Estimates for ideal, clean interfaces

ML-r2SCAN+rVV10 predicts that tetragonal TlInTe2 (110) covered by cubic LaH2 (111) (remark: this method failed a lab check: work of separation) has a work of separation of 1.6 J/m².

ML-r2SCAN+rVV10 predicts that Os(0001) on Ta2Si(112) (CuAl2 structure) (remark: this method has passed no lab check, and failed one on pairs that react) has a work of separation of 5.1 J/m².

ML-r2SCAN+rVV10 gives rhombohedral Al2O3 (0001) covered by ε-ZnO2H2 (010) a work of separation of 2.1 J/m².

ML-r2SCAN+rVV10 gives Be (0001) deposited on NiGe (210) (remark: this method has passed no lab check, and failed one on pairs that react) a work of separation of 2.7 J/m².

ML-r2SCAN+rVV10 predicts that Pm-3m ScAl3(111) on P-3m1 Pr2O3(0001) (remark: this method failed a lab check: work of separation) has a work of separation of 1.3 J/m².

ML-r2SCAN+rVV10 gives L12 ThRh3 (100) covered by δ-NbN (100) a work of separation of 3.7 J/m².

ML-r2SCAN+rVV10 gives cubic CaS (100) covered by C40 TaGe2 (10-10) (remark: this method failed a lab check: work of separation) a work of separation of 1.3 J/m².

ML-r2SCAN+rVV10 predicts that Ca (001) deposited on corundum-structured In2O3 (11−20) (remark: this method failed a lab check: a work of adhesion's change between two substrates) has a work of separation of 2.9 J/m².